Estimated by a model fitted to DFT

[ML-predicted r²SCAN+rVV10] cubic MgRh2O4(110) on top of cubic BAs(110): work of interfacial separation = 2.59 J m⁻²
[ML-predicted r²SCAN+rVV10] P21/m TaSe3(10-2) on Fm-3m HoN(100) (remark: this method failed a lab check: work of separation): work of interfacial separation = 0.68 J m⁻²
[ML-predicted r²SCAN+rVV10] tetragonal Ti4O5(100) on top of orthorhombic Nb2B3(010): work of interfacial separation = 2.92 J m⁻²
[ML-predicted r²SCAN+rVV10] tetragonal InGaP2(001) [zincblende (100)] on top of cubic IrP3(100): work of interfacial separation = 1.5 J m⁻²
[ML-predicted r²SCAN+rVV10] cubic PdCu3(100) on top of cubic Rb2TeCl6(100) (remark: this method failed a lab check: work of separation): work of interfacial separation = 0.41 J m⁻²
[ML-predicted r²SCAN+rVV10] fcc Co(100) on top of orthorhombic Pd3Te2(010): work of interfacial separation = 2.71 J m⁻²
[ML-predicted r²SCAN+rVV10] perovskite YCrO3(001) on top of cubic Cu3NbS4(110): work of interfacial separation = 1.27 J m⁻²
[ML-predicted r²SCAN+rVV10] Pmmn Cu3Sn(100) on Fd-3m Si(110) (remark: this method failed a lab check: work of separation): work of interfacial separation = 2.3 J m⁻²
[ML-predicted r²SCAN+rVV10] rock-salt TbAs(100) on top of monoclinic CuAl(10-1): work of interfacial separation = 1.53 J m⁻²
[ML-predicted r²SCAN+rVV10] cubic Mo3Si(100) on top of tetragonal TaP(001): work of interfacial separation = 5.62 J m⁻²
[ML-predicted r²SCAN+rVV10] R-3m BaTiF6(11-20) on Pm-3m CsCl(110): work of interfacial separation = 0.24 J m⁻²
[ML-predicted r²SCAN+rVV10] cubic Rb2PtCl6(100) on top of orthorhombic Ba2ZnSb2(010): work of interfacial separation = 0.54 J m⁻²
[ML-predicted r²SCAN+rVV10] C49 ZrSi2(010) on top of fcc Pt(100): work of interfacial separation = 5.45 J m⁻²
[ML-predicted r²SCAN+rVV10] film of Mo(110) on B-terminated aluminium diboride-type MgB2(10−14) (remark: this method has passed no lab check, and failed one on pairs that react): work of separation (WoS) = 3.44 J m⁻²
[ML-predicted r²SCAN+rVV10] film of Pd(111) on FeB-type TiB(101) (remark: this method has passed no lab check, and failed one on pairs that react): work of separation (WoS) = 4.09 J m⁻²
[ML-predicted r²SCAN+rVV10] cubic Ir(110) on top of orthorhombic Pd3B(001): work of interfacial separation = 4.1 J m⁻²